Estimates for ideal, clean interfaces

ZnAl$_2$Te$_4$ (100) (I-4) deposited on PrOI (001) (P4/nmm); surrogate r2SCAN+rVV10; work of interfacial separation 0.16 J/m^2
Pm-3m ScPd3(110) on I4/mcm Mo5Si3(110); surrogate r2SCAN+rVV10; work of interfacial separation 3.92 J/m^2
AlInN$_2$ (010) (Pmc2$_1$) [wurtzite (10-10)] deposited on Sr$_3$V$_2$O$_8$ (0001) (R-3m); surrogate r2SCAN+rVV10; work of interfacial separation 1.18 J/m^2
WS$_2$ (0001) (P6$_3$/mmc) deposited on BaO (100) (Fm-3m); surrogate r2SCAN+rVV10; work of interfacial separation 0.43 J/m^2
I41md NbP(101) on Cmcm CaTi2O4(001); surrogate r2SCAN+rVV10; work of interfacial separation 2.12 J/m^2
Fm-3m Pt(111) on P42/ncm AuBr(001); surrogate r2SCAN+rVV10 (remark: this method failed a lab check: work of separation); work of interfacial separation 0.65 J/m^2
Zr (0001) (P6$_3$/mmc) deposited on Ti$_2$C (110) (Fd-3m); surrogate r2SCAN+rVV10; work of interfacial separation 4.35 J/m^2
P6/mmm ThNi2(10-10) on C2/m As2Te3(001); surrogate r2SCAN+rVV10 (remark: this method failed a lab check: work of separation); work of interfacial separation 3.28 J/m^2
YSb (100) (Fm-3m) deposited on WSi$_2$ (001) (I4/mmm); surrogate r2SCAN+rVV10; work of interfacial separation 1.71 J/m^2
YbHg (110) (Pm-3m) deposited on Ca$_2$PI (0001) (R-3m); surrogate r2SCAN+rVV10 (remark: this method failed a lab check: work of separation); work of interfacial separation 0.43 J/m^2
P6422 TaSi2(0001) on F-43m InAs(111)A; surrogate r2SCAN+rVV10 (remark: this method failed a lab check: work of separation); work of interfacial separation 1.7 J/m^2
I-43m Ca4Al6O13(100) on R-3m AgScO2(01-12); surrogate r2SCAN+rVV10; work of interfacial separation 1.18 J/m^2
NdAlO$_3$ (10-14) (R-3c) deposited on ZrO$_2$ (110) (Fm-3m); surrogate r2SCAN+rVV10; work of interfacial separation 2.05 J/m^2
NbN (10-10) (P-6m2) deposited on Cd (0001) (P6$_3$/mmc); surrogate r2SCAN+rVV10; work of interfacial separation 1.04 J/m^2
TmAu (111) (Pm-3m) deposited on Bi$_3$Se$_4$ (0001) (R-3m); surrogate r2SCAN+rVV10; work of interfacial separation 2.53 J/m^2
C (0001) (P6$_3$/mmc) deposited on CuAlS$_2$ (101) (I-42d); surrogate r2SCAN+rVV10 (remark: this method failed a lab check: work of separation); work of interfacial separation 0.28 J/m^2
Fe (110) (Im-3m) deposited on HfS$_2$ (0001) (P-3m1); surrogate r2SCAN+rVV10 (remark: this method failed a lab check: work of separation); work of interfacial separation 1.27 J/m^2
R-3m Bi2Se3(0001) on R-3m NiBr2(0001); surrogate r2SCAN+rVV10; work of interfacial separation 0.2 J/m^2
ScRh$_3$ (110) (Pm-3m) deposited on GeTe (100) (Fm-3m); surrogate r2SCAN+rVV10 (remark: this method failed a lab check: work of separation); work of interfacial separation 3.26 J/m^2
Im-3m V(100) on I4/mcm Hf2Si(101); surrogate r2SCAN+rVV10; work of interfacial separation 3.74 J/m^2
Pm-3m NbIr3(100) on P4/nmm CaHI(001); surrogate r2SCAN+rVV10 (remark: this method failed a lab check: work of separation); work of interfacial separation 0.85 J/m^2
P4/nmm HfSiS(001) on R-3 Mo3Te4(10-11); surrogate r2SCAN+rVV10; work of interfacial separation 0.51 J/m^2
VB$_2$ (10-11) (P6/mmm) deposited on TaN (10-10) (P-6m2); surrogate r2SCAN+rVV10; work of interfacial separation 2.09 J/m^2
Sc$_5$Si$_3$ (0001) (P6$_3$/mcm) deposited on CoSi$_2$ (111) (Fm-3m); surrogate r2SCAN+rVV10; work of interfacial separation 3.27 J/m^2
Ir$_2$Si (001) (Pnma) deposited on ScS (100) (Fm-3m); surrogate r2SCAN+rVV10; work of interfacial separation 2.36 J/m^2
RuB$_2$ (110) (Pmmn) deposited on YB$_4$ (100) (P4/mbm); surrogate r2SCAN+rVV10; work of interfacial separation 2.74 J/m^2
C2/m Ni3Sn4(100) on P-3m1 MgAl2C2(10-11); surrogate r2SCAN+rVV10 (remark: this method failed a lab check: work of separation); work of interfacial separation 2.32 J/m^2
TaC (001) (rock salt structure) covered by Cd (0001); surrogate r2SCAN+rVV10 (remark: this method has passed no lab check, and failed one on pairs that react); work of separation (WoS) 1.13 J/m^2
P (010) (Cmce) deposited on CeO$_2$ (111) (Fm-3m); surrogate r2SCAN+rVV10; work of interfacial separation 0.64 J/m^2
HfO$_2$ (001) (P4$_2$/nmc) deposited on CuBS$_2$ (101) (I-42d); surrogate r2SCAN+rVV10; work of interfacial separation 0.8 J/m^2
RbSmS$_2$ (11-20) (R-3m) deposited on CdBr$_2$ (0001) (P6$_3$mc) [4H polytype]; surrogate r2SCAN+rVV10; work of interfacial separation 0.26 J/m^2
Hf(0001) on YF3(111) (β-YF3 structure); surrogate r2SCAN+rVV10 (remark: this method failed a lab check: a work of adhesion's change between two substrates); work of separation (WoS) 1.3 J/m^2